Estimates from a network trained on simulations.

We ran ML-r²SCAN on AsMnPd$_4$ (C2/m) and found that its cohesive energy including spin-orbit coupling is 4.11 eV/atom.
We ran ML-r2SCAN+rVV10 on NaTeO2F (P21/m) and found that its cohesive energy including spin-orbit coupling is 3.79 eV/atom.
We ran ML-r2SCAN+rVV10 on Br$_2$Cl$_6$Pu (C2/c) and found that its cohesive energy including spin-orbit coupling is 2.79 eV/atom.
When F$_2$Ge$_3$O$_6$Zr$_2$ (P321) is calculated with ML-r2SCAN+rVV10, the cohesive energy including spin-orbit coupling is 5.88 eV/atom.
We ran ML-r²SCAN on Hf3Pd7 (C2/m) and found that its cohesive energy including spin-orbit coupling is 5.51 eV/atom.
We ran ML-r2SCAN+rVV10 on BeH$_5$C$_2$N$_6$O (Pmn2$_1$) and found that its cohesive energy including spin-orbit coupling is 4.55 eV/atom.
When La2Y3AuP4 (P-4m2) is calculated with ML-r²SCAN, the cohesive energy including spin-orbit coupling is 5.27 eV/atom.
When Rh6AgIn5 (Cmmm) is calculated with ML-r²SCAN, the cohesive energy including spin-orbit coupling is 4.26 eV/atom.
When Al$_2$CuLaRh (P4/nmm) is calculated with ML-r²SCAN, the cohesive energy including spin-orbit coupling is 4.74 eV/atom.
We ran ML-r²SCAN on As$_5$Sc$_8$Sn (I$\bar{4}$) and found that its cohesive energy including spin-orbit coupling is 4.78 eV/atom.
When CuPS$_5$Ti (P$\bar{1}$) is calculated with ML-r2SCAN+rVV10, the cohesive energy including spin-orbit coupling is 4.23 eV/atom.
When CuPt2SnBi (P4/nmm) is calculated with ML-r²SCAN, the cohesive energy including spin-orbit coupling is 4.00 eV/atom.
We ran ML-r²SCAN on Mo$_2$Nb$_{12}$O$_8$Zn (Pm$\bar{3}$n) and found that its cohesive energy including spin-orbit coupling is 6.32 eV/atom.
When Ta5Al3ZnNi3Pt4 (P3) is calculated with ML-r²SCAN, the cohesive energy including spin-orbit coupling is 5.91 eV/atom.
We ran ML-r²SCAN on Ge$_3$La$_2$Mn$_4$Sb (P$\bar{4}$m2) and found that its cohesive energy including spin-orbit coupling is 4.04 eV/atom.
When AgLa$_2$LuRh$_6$ (R$\bar{3}$) is calculated with ML-r²SCAN, the cohesive energy including spin-orbit coupling is 5.22 eV/atom.
We ran ML-r²SCAN on Ga$_9$La$_2$Rh$_3$ (Cmcm) and found that its cohesive energy including spin-orbit coupling is 4.21 eV/atom.
When AgCa$_3$Sn$_3$ (C2/m) is calculated with ML-r²SCAN, the cohesive energy including spin-orbit coupling is 3.28 eV/atom.
When Ge$_2$SnTe$_3$ (R$\bar{3}$) is calculated with ML-r2SCAN+rVV10, the cohesive energy including spin-orbit coupling is 3.04 eV/atom.
We ran ML-r²SCAN on CaLuCu2P4 (P21/m) and found that its cohesive energy including spin-orbit coupling is 4.28 eV/atom.
When Ga$_2$Pd$_2$ScSi (P$\bar{3}$m1) is calculated with ML-r²SCAN, the cohesive energy including spin-orbit coupling is 4.37 eV/atom.
We ran ML-r2SCAN+rVV10 on Tl3Sb2Br9 (P-3m1) and found that its cohesive energy including spin-orbit coupling is 2.39 eV/atom.
When AgCo$_4$Nb (F$\bar{4}$3m) is calculated with ML-r²SCAN, the cohesive energy including spin-orbit coupling is 4.54 eV/atom.
When Bi$_3$In$_2$Pd$_2$Pt$_9$ (R$\bar{3}$) is calculated with ML-r²SCAN, the cohesive energy including spin-orbit coupling is 4.21 eV/atom.
When La6Be5NbVSb5 (Cm) is calculated with ML-r²SCAN, the cohesive energy including spin-orbit coupling is 4.27 eV/atom.
We ran ML-r²SCAN on AlHfRh$_2$ (I4/mmm) and found that its cohesive energy including spin-orbit coupling is 6.15 eV/atom.
When As$_2$Bi$_{13}$ (P$\bar{3}$m1) is calculated with ML-r2SCAN+rVV10, the cohesive energy including spin-orbit coupling is 2.11 eV/atom.
When Ni$_2$PTe (P4$_2$/mmc) is calculated with ML-r²SCAN, the cohesive energy including spin-orbit coupling is 3.80 eV/atom.
We ran ML-r²SCAN on C$_5$La$_6$P$_2$PtTa$_6$ (P$\bar{6}$m2) and found that its cohesive energy including spin-orbit coupling is 6.66 eV/atom.
When O$_6$SiTe$_2$ (R3) is calculated with ML-r2SCAN+rVV10, the cohesive energy including spin-orbit coupling is 4.58 eV/atom.
When PPt$_5$Zn (P4/mmm) is calculated with ML-r²SCAN, the cohesive energy including spin-orbit coupling is 4.84 eV/atom.
We ran ML-r²SCAN on IrMg$_2$Ti (Cmcm) and found that its cohesive energy including spin-orbit coupling is 4.05 eV/atom.